Note: every value here is a machine-learned estimate of the named method's result; none was calculated or measured. Some random noise has been added.

Result for the Cu_i defect with one Mn atom in an interstitial position as its nearest neighbour in germanium, surrogate HSE06 level, neutral-pair binding energy: 0.77 eV.
According to surrogate r2SCAN, the solute segregation energy (energy with the dopant at its preferred interface site less that with it in the semiconductor) for the ErSi/Ge(001) interface with substitutional Be (remark: an idealized interface) equals -1.6 eV.
Here the complex binding energy (sum of the two neutral formation energies minus that of the neutral pair) for the first-neighbour pair formed by the Ga-on-Si substitution and an extra S atom between lattice sites in SiGe, ordered as zinc blende (the real alloy is random) is given by surrogate HSE06 as 0.5 eV.
In the case of interstitial O at the interface of Ca5Ge3 on SiGe(001) (remark: an idealized interface), the best-site segregation energy (interface minus semiconductor interior) from surrogate r2SCAN is -2.06 eV.
Next is a film of Co(0001) on baddeleyite-type ZrO2(001) with F at an areal density of 9.9 nm^-2 at the interface (remark: this method failed a lab check: a work of adhesion's change between two substrates), where surrogate r2SCAN+rVV10 puts the relaxed separation work (lower of the values for leaving the impurity on the film or on the substrate) at about 1.06 J/m2.
Property: segregation energy (best interface site versus semiconductor bulk, negative values favour pile-up); system: a single Li interstitial at the SiGe(001) face beneath a layer of TiSb (relaxed from COD 1531830) (remark: an idealized interface); surrogate r2SCAN value: -0.5 eV.
The table lists the surrogate r2SCAN+rVV10 relaxed separation energy per unit area for CoAl(110) on Ta-ended TaN(10-11) (tungsten carbide structure) with 0.69 ML of Cl between them (remark: this method has passed no lab check, and failed one on pairs that react) as 1.71 J/m².
Estimated bulk-to-interface segregation energy for a single Ti interstitial at an interface site in the PtSi/Ge(111) stack (remark: an idealized interface) (surrogate r2SCAN): -2.5 eV.
Here the best-site segregation energy (interface minus semiconductor interior) for the Yb (fcc)/SiGe(110) heterointerface hosting one Mo atom in an interstitial position (remark: an idealized interface) is given by surrogate r2SCAN as about -1.4 eV.
The entry for the As-on-Si substitution directly beside the Au-on-Ge substitution in SiGe (F-43m) (remark: all defects neutral) records the surrogate HSE06 pairwise binding energy as about 1.5 eV.
